Properties predicted by machine learning for real and hypothetical materials (not first-principles results)

1. CeRuPO [P4/nmm]: ML-DFT-r2SCAN paramagnetic Curie–Weiss temperature 79 K
2. Ba₃CrO₆ [Ia3̄]: ML-DFT-r2SCAN estimated minimum direct energy gap 0.7 eV
3. BaFeO₆S [P312]: ML-r2SCAN+U and HSE06 position of the strongest infrared absorption band 676 cm^-1
4. C₂H₇N₄SBr [P1̄]: ML-DFT-r2SCAN Debye temperature 252 K
5. Br₁₀I₅La₄V₂ [P2₁/m], at T = 300 K: ML-r2SCAN+rVV10 lattice thermal conductivity along the c axis 0.7 W/mK
6. Ba₂CO₁₃ [Cc]: ML-DFT-r2SCAN conduction-band polaron mass 14 m_e
7. NiTi₂W [P4/mmm]: ML-DFT-r2SCAN fraction of incident sunlight absorbed by an opaque specimen 38 %
8. orthorhombic YF₃(010) on a chalcopyrite AgAlTe₂(101) substrate: ML-r2SCAN+rVV10 with HSE06 band edges conduction band offset (YF₃ relative to AgAlTe₂) 2.6 eV
9. BiCo₄Li₆O₉ [P4̄m2]: ML-DFT-r2SCAN vibrational contribution to the free energy at 200 K 56 meV per atom
10. Sc2Ge2O7 [Fd-3m]: ML-DFT-r2SCAN elastic modulus c44 128 GPa
11. Ca₂CsNaO₁₆Re₂W₂ [P2]: ML-DFT-r2SCAN elastic modulus (E) 47 GPa
12. O₇Ta₂Zr [Pmn2₁], at T = 300 K: ML-DFT-r2SCAN lattice thermal conductivity along the c axis 4 W/mK
13. BaBiFTe₂ [P4/nmm]: ML-r2SCAN+rVV10 shifted to the HSE06 gap index of refraction at 589 nm for light polarized perpendicular to the c-axis 2.7
14. Ag₃Ba₆F₁₂RhS₉Ti₃ [P1̄]: ML-r2SCAN shifted to the HSE06 gap n_∞ 2.3
15. Mn₂Mo₃Ta₃Y₄ [P2/m]: ML-DFT-r2SCAN Poisson's ratio ν 0.31
16. Co₅Hf₂MnS₂ [P4/mbm]: ML-DFT-r2SCAN highest magnetic moment on any atom 3.6 μB
17. AuCuGaMn [F4̄3m]: ML-DFT-r2SCAN Poisson's ratio ν 0.42
18. Ge2PSb [I-42d], (102) surface, from the bulk band edges: ML-r2SCAN+rVV10 CBM depth below vacuum 4.3 eV
19. LaTi₃V₃Y [R32]: ML-DFT-r2SCAN (remark: probably metallic, and in good metals electrons carry most of the heat) minimum phonon thermal conductivity 0.66 W/mK
20. V2AlNi9 [P4/mmm]: ML-DFT-r2SCAN elastic modulus (E) 281 GPa
21. NaMg4As3 [R-3m], Li on Mg's site, in the growth that favours it most: ML-r2SCAN+rVV10 with HSE06 band edges (remark: further charges may be stable) formation energy in the -1 charge state with the Fermi level at the valence band maximum 0.8 eV
22. CsF₆Pu [P3̄1c]: ML-r2SCAN shifted to the HSE06 gap ν_d 49
23. MnP₂Th₃ [P4₂/nnm]: ML-DFT-r2SCAN volume 24 Å3/atom
24. Ba3Y2O5Se [P4/mmm], at 300 K: ML-DFT-r2SCAN four-phonon share of heat-carrying phonon scattering in per cent 19